Mg13Rh2 (P-1) by ML-r2SCAN+rVV10 -> heat of formation -0.14 eV/atom
Mg2FeAg (Immm) by ML-r2SCAN -> plasma frequency 4.43 eV
NiZn2 (P4/mmm) by ML-r2SCAN -> plasma frequency 6.77 eV
melt-quenched amorphous Si32In10Te58 by ML-r2SCAN+rVV10 (remark: a learned potential made the glass) -> mass density (ρ) 4.54 g cm⁻³
BaInNb2N5 (Pnma) by ML-r2SCAN+rVV10 -> estimated energy band gap 1.85 eV
LiH (100) deposited on Ge (100) by ML-r2SCAN+rVV10 (remark: this method failed a lab check) -> interface separation energy 0.64 J m-2
amorphous Si52Ta48 oxide by ML-r2SCAN (remark: a learned potential made the glass) -> E_form -2.92 eV/atom
Mg14CoSb (P-6m2) by ML-r2SCAN -> modulus of rigidity 21.4 GPa
HgBe7Te8(22-1) surface (C2), from the bulk band edges by ML-r2SCAN+rVV10 -> ionization energy 5.28 eV
melt-quenched amorphous 38.5Nb2O5–25.4In2O3–36.1GeO2 (mol%) by ML-r2SCAN (remark: a learned potential made the glass) -> low-frequency dielectric constant 16.1
ordered Al0.5In0.5Se (R-3m) by ML-r2SCAN -> estimated energy band gap 0.17 eV
ScRu3 (P-6m2) by ML-r2SCAN -> orientation-averaged linear expansion coefficient α(300 K) 8.1 ×10⁻⁶ K⁻¹
EuSi2 on Si(111), with segregated Y by ML-r2SCAN -> specific interface energy γ_i 0.14 J m-2
Rh7Ir5 (Cmmm) by ML-r2SCAN -> modulus of rigidity 196 GPa
CsK2CuGe4 (Pnma) by ML-r2SCAN -> bulk modulus B 18.5 GPa
melt-quenched amorphous Ge17Si9Se74 by ML-r2SCAN+D3 (remark: a learned potential made the glass) -> estimated electronic band gap ignoring tail states 1.84 eV
BaTe3 (100)/Fe2O3 (0001) interface by ML-r2SCAN+rVV10 with HSE06 band edges -> band offset VBM(BaTe3) − VBM(Fe2O3) 1.19 eV
LiPaF6 (R-3), missing F atom by ML-r2SCAN with HSE06 band edges (remark: further charges may be stable) -> (0/-) acceptor level above the valence band 7.17 eV
Mo2W2S7O (Pc) by ML-r2SCAN and r2SCAN+rVV10 -> clamped-ion dielectric permittivity ε(∞) 10.4
Au (001)/ZrSi (210) (FeB structure) interface by ML-r2SCAN+rVV10 (remark: this method failed a lab check) -> work of interfacial separation per unit area 2.78 J m-2
Ti2CuHg (P4/nmm), (001) surface by ML-r2SCAN -> work function 4.34 eV
a-SiO2/a-HfO2 interface with Nb–Rb oxide interlayer (cation ratio 50:50) by ML-r2SCAN (remark: a learned potential made the glass; this method failed a lab check; the HfO2 is largely crystalline) -> ΔVt -1.202 V
Co (0001)/Si3N4 (10−10) (β-silicon nitride structure) interface by ML-r2SCAN+rVV10 (remark: this method failed a lab check) -> work of interfacial separation per unit area 2.53 J m-2
Mn (P63/mmc), dilute Au solute by ML-r2SCAN -> enthalpy of dissolution of the solute from its elemental form -0.24 eV